# Learned estimates of DFT results for known or invented materials

Calculations on monolayer Sb2Te3 on ZrSiSe with ML-r2SCAN+rVV10 with HSE06 band edges (remark: this method failed a lab check) yield an electron barrier height of 0.33 eV.
With ML-HSE06 + SOC, we obtain for the interface of HgMgTe (62.5% Hg) with MgTe, coherently strained to (001)-oriented CdTe (remark: this method failed a lab check) a VBO (first layer − the second layer) of 0.75 eV.
Calculations on the neutral point defect V$_{Cu}$ in Cu$_{4}$YP$_{3}$ (space group P4/nmm) (Cu-rich) with ML-r2SCAN yield a formation enthalpy of -0.10 eV.
Calculations on VCaRbO$_{4}$ (space group Pnma) with ML-HSE06 yield an estimated bandgap energy of 5.39 eV.
Calculations on melt-quenched amorphous Ag$_{43}$Zn$_{6}$Te$_{51}$ (at.%) with ML-r2SCAN+rVV10 (remark: a learned potential made the glass) yield a modulus of elasticity of 36.4 GPa.
With ML-r2SCAN, we obtain for the neutral point defect V$_{N}$ in Hf$_{5}$N$_{4}$ (space group R$\bar{3}$m) (N-rich) a formation enthalpy of 3.44 eV.
With ML-HSE06, we obtain for Ga$_{2}$PtBa$_{8}$ (space group C2/m) an estimated bandgap energy of 0.00 eV.
With ML-r2SCAN, we obtain for GaCa$_{3}$P$_{3}$ (space group Pnma) an optical dielectric constant calculated with r2SCAN of 8.3.
Calculations on Ac$_{15}$I$_{2}$Br$_{3}$O$_{20}$ (space group P4/mmm) with ML-r2SCAN (remark: without LO-TO splitting) yield a highest-frequency Γ mode without LO–TO splitting of 554 cm^-1.
With ML-r2SCAN, we obtain for a solid solution of mercury in copper at a temperature of 450 K a free energy of grain boundary segregation of -0.54 eV.
With ML-r2SCAN, we obtain for CuCaIn (space group Cmcm) a plasma frequency of 4.53 eV.
With ML-r2SCAN, we obtain for Rh$_{4}$Ga$_{4}$NdCa (space group P2$_{1}$/m) a bulk modulus of 112 GPa.